ML-DFT-HSE06 gives Sr₃Mg₂Si₂Ni₃O₁₂ in #15 an electronic dielectric constant of 3.30.

ML-r²SCAN+rVV10 and HSE06 gives TlMg(SO4)(OH) in P21/m an electronic dielectric constant of 2.94.